Estimates, from a fitted model

# ML-estimated volume per atom [Å³/atom]; ML-estimated melting point [K]; ML-estimated Young's modulus [GPa]; ML-estimated bulk modulus [GPa]; ML-estimated total thermal conductivity [W/(cm K)]
CaAgF4, 13.63 1145 81 74 0.0252
SmTb intermetallic (space group R-3m), 32.4 1367 52 40 0.079
strontium cobalt silicide SrCo2Si9, 15.50 1362 189 120 0.123
AlSi2B12, 9.62 1622 256 150 0.186
H5IBrNO5, 12.43 372 19.9 15 0.0092
Cs4BaAg14Ge3S16, 24.5 1084 34.5 36 0.00233
Li2Ir(OH)6, 8.10 710 64 45 0.0206
CeH7C1.88Li0.12SO8 (space group P-1), 9.99 676 41.8 36 0.0175
NiGePbO4, 13.65 1388 91 77 0.0214
hafnium beryllium fluoride HfBeF6, 14.27 1310 103 64 0.051
KFeH8N2Cl6, 15.16 513 22.1 19 0.0127
NLi4Al(SO4)2, 10.91 1018 78 54 0.0201
Mo(BeN)2, 8.31 2104 418 250 0.322
Eu3Mg8Ru4 intermetallic, 21.9 1080 66 57 0.136
cerium thulium arsenide Ce3TmAs5, 24.4 1920 108 80 0.0119
Ga0.9866Ta0.4934P0.4As0.1Cr0.02O4, 13.08 1547 115 90 0.0276
Hf2SeN2, 14.96 2559 214 170 0.090
Rb2ZrCl4I2, 34.1 916 18.7 13 0.0062
K2CuCoC6N6, 16.26 718 39.1 36 0.0187
Ba2TlFeCu2O7, 14.00 1446 128 100 0.0222
Sc5HfN6, 11.23 3024 420 230 0.359
Er3Sn4Rh4 intermetallic, 19.83 1770 136 120 0.128
lanthanum aluminum oxide La15Al14O19, 18.51 1853 119 90 0.096
Sm2Al13VC4H10O29, 10.24 1446 145 100 0.0359
RbCo3H6Se2O14, 10.83 786 65 45 0.0195
CdO10Pb2Ru2S, 14.02 1188 73 65 0.0140
Al6PH10NO15, 8.70 1086 119 78 0.0281
beryllium cesium iodide BeCs2I4 (space group Pnma), 44.5 729 12.9 11 0.00487
lanthanum erbium sulfide La0.6Er0.4S (space group Fm-3m), 23.0 2278 106 90 0.274
terbium manganese silver phosphide Tb2Mn3Ag9P7 (space group P-6), 17.53 1270 103 90 0.0098
K4Fe3I13O36, 15.62 789 51 40 0.0146
Cl4Sn, 31.7 290 11.8 8 0.0125